Surrogate-model predictions for possibly hypothetical materials (not simulated directly):

With ML-HSE06, we obtain for C on the S site in Rb3NbO3S (P21/m, #11) (remark: further charges may be stable) a (0/−1) charge transition level above the VBM of 3.3 eV.
Calculations on H at an interstitial site in Zn3Mo2O9 (P21/m, #11) with ML-DD-RSH-CAM (remark: further charges may be stable) yield a (0/−1) charge transition level above the VBM of 5.6 eV.
With ML-HSE06, we obtain for Sb on the Te site in Ag3PaTe4 (Pmn21, #31) (remark: further charges may be stable) a (0/−1) charge transition level above the VBM of 0.2 eV.
With ML-r2SCAN with HSE06 band edges, we obtain for N on the Te site in FeTe2 (Pnnm, #58) (remark: further charges may be stable) a (0/−1) charge transition level above the VBM of 0.6 eV.
With ML-r2SCAN with HSE06 band edges, we obtain for Si on the P site in ZnP4 (Cc, #9) (remark: further charges may be stable) a (0/−1) charge transition level above the VBM of 0.0 eV.
With ML-r2SCAN with HSE06 band edges, we obtain for antisite Sr on the In sublattice in Sr2InTaO6 (P21/c, #14) (remark: further charges may be stable) a (0/−1) charge transition level above the VBM of 1.0 eV.
With ML-HSE06, we obtain for Sb on the Sn site in SnS2 (R-3m, #166) (remark: further charges may be stable) a (0/−1) charge transition level above the VBM of 1.9 eV.
Calculations on Nb on the Si site in Zn2Si2AsP3 (C2, #5) with ML-DD-RSH-CAM (remark: further charges may be stable) yield a (0/−1) charge transition level above the VBM of 1.4 eV.
With ML-HSE06, we obtain for a P vacancy defect in PB2O4F (P32, #145) (remark: further charges may be stable) a (0/−1) charge transition level above the VBM of 2.6 eV.
With ML-r2SCAN with HSE06 band edges, we obtain for Sn vacancy in Sc2SnO5 (Cmcm) (remark: further charges may be stable) a (0/−1) charge transition level above the VBM of 2.0 eV.
Calculations on Cl vacancy in NaCaBiCl6 (P-31c) with ML-r2SCAN+rVV10 with HSE06 band edges (remark: further charges may be stable) yield a (0/−1) charge transition level above the VBM of 3.8 eV.
Calculations on Zn vacancy in Ag2ZnSnS4 (I-4) with ML-r2SCAN with HSE06 band edges (remark: further charges may be stable) yield a (0/−1) charge transition level above the VBM of 0.5 eV.
Calculations on O on the Te site in Ag2CdSnTe4 (I-4, #82) with ML-r2SCAN+rVV10 with HSE06 band edges (remark: further charges may be stable) yield a (0/−1) charge transition level above the VBM of 0.9 eV.
With ML-r2SCAN with HSE06 band edges, we obtain for a Ca self-interstitial in CaBiScSe4 (P2/m, #10) (remark: further charges may be stable) a (0/−1) charge transition level above the VBM of 1.6 eV.
With ML-HSE06, we obtain for a Mo self-interstitial in CaMoO4 (C2/m, #12) (remark: further charges may be stable) a (0/−1) charge transition level above the VBM of 4.9 eV.
With ML-r2SCAN with HSE06 band edges, we obtain for an O self-interstitial in ZnTe2O5 (Pbcn, #60) (remark: further charges may be stable) a (0/−1) charge transition level above the VBM of 1.2 eV.